Surrogate-model predictions

1. β-Si3N4 (space group P63/m), interstitial Cr atom paired with Zr occupying one Si site at nearest-neighbour distance: surrogate HSE06 binding energy in the neutral charge state 0.95 eV
2. m-ZrO2, nearest-neighbor pair of F replacing an O atom and a Ba atom occupying a Zr site: ML-predicted HSE06 neutral-state association energy 4.1 eV
3. bixbyite In2O3, S_O substitution paired with a Ni interstitial: ML-estimated HSE06 binding energy with the Fermi level at the host's own trapped hole's level -3.21 eV
4. α-GaN, Ba replacing a Ga atom next to substitutional Ta on the Ga sublattice: ML-HSE06 binding energy (positive if they attract) (Fermi level at the conduction band's bottom) 0.49 eV
5. 4H-SiC, O occupying one C site with Zn at a site normally held by C as its nearest neighbour: ML-estimated HSE06 binding energy at E_F = the conduction band's bottom 1.16 eV
6. hexagonal GeO2, complex of F replacing an O atom and Ti substituting for Ge: surrogate HSE06 reaction energy gain for F_O(+1) + Ti_Ge(0) → F_O–Ti_Ge(+1) 0.42 eV
7. zinc-blende GaAs, single Si atom replacing Ga and substitutional Ca on the Ga site side by side: surrogate HSE06 binding energy when E_F lies at the valence band's top 0.38 eV
8. cubic diamond (C), single N interstitial immediately neighbouring interstitial Cu: surrogate HSE06 neutral complex dissociation energy 3.62 eV
9. theta-Al2O3, substitutional Ca on the Al site paired with K on the Al sublattice at nearest-neighbour distance: ML-predicted HSE06 binding energy (positive if they attract) (between neutral defects) 1.11 eV
10. SiGe, ordered as zinc blende (the real alloy is random), Be_i defect in the first coordination shell of the B-on-Si substitution: ML-predicted HSE06 defect-pair binding energy for B_Si(-1) + Be_i(0) → B_Si–Be_i(-1) 0.27 eV
11. Cu2O (space group Pn-3m), Ta occupying one Cu site immediately neighbouring the H interstitial: ML-estimated HSE06 pair binding energy at total charge +2 0.19 eV
12. monoclinic HfO2 (space group P21/c), nearest-neighbour pair of interstitial Li and a single C interstitial: estimated HSE06 complex binding energy for total charge -2 1.52 eV
13. sinoite (Si2N2O), 1NN complex of a single Si interstitial with one Se atom in place of a host N atom: surrogate HSE06 energy gain upon Se_N(-1) + Si_i(-2) → Se_N–Si_i(-3) -0.08 eV
14. beta-Ga2O3, chlorine at an oxygen site paired with a P_Ga substitution: surrogate HSE06 binding energy (positive if they attract) (Cl_O(+1) + P_Ga(0) → Cl_O–P_Ga(+1)) 0.38 eV
15. Hf0.5Zr0.5O2 in hafnia's polar orthorhombic form, with Hf and Zr in alternate (001) planes, complex of a vacancy on the Zr site and the Zr vacancy: surrogate HSE06 E_B (neutral) 1.46 eV
16. rutile TiO2 (space group P42/mnm), Mn_i defect and the Cu_Ti substitutional defect side by side: ML-predicted HSE06 binding energy (positive if they attract) (between neutral defects) 4.56 eV